Neural-network predictions (not calculations):

Calculations on Cd14Si7Pd2SO33 (space group P-1) with ML-r2SCAN meta-GGA yield a static k value of 11.9.